LiThSbSe4 (space group P4122, no. 91), (111) face | ML-DFT-r2SCAN | surface energy 0.3 J/m²
ZrLiPt (space group Imma, no. 74), (103) face | ML-DFT-r2SCAN | surface energy 1.5 J/m²
Fr6K9Sb5Te10 (space group P2, no. 3), (010) face | ML-r2SCAN+rVV10 | surface energy 0.3 J/m²
AgTl3Se4 (space group P2/c), (121) surface | ML-r2SCAN+rVV10 | surface energy 0.4 J/m²
SnTe2 (space group P-3m1), (0001) surface | ML-r2SCAN+D4 | surface energy 0.1 J/m²
Ba2TiGeO6 (space group Fm-3m), (210) surface | ML-DFT-r2SCAN | surface energy 0.9 J/m²
NbHf4Mg5 (space group P4/mmm), (110) surface | ML-DFT-r2SCAN | surface energy 1.4 J/m²
NaLaFeO4 (space group P4/nmm, no. 129), (211) face | ML-DFT-r2SCAN | surface energy 0.9 J/m²